Q: What does ML-r2SCAN with HSE06 band edges give for TaSi2 on O-terminated diamond (001) (remark: this method failed a lab check)?
A: The Schottky barrier Φn is 3.0 eV.

Task: estimate the ML-r2SCAN with HSE06 band edges result for ScNiSi on SiGe(001) (remark: this method failed a lab check).
Answer: Schottky barrier Φn 0.4 eV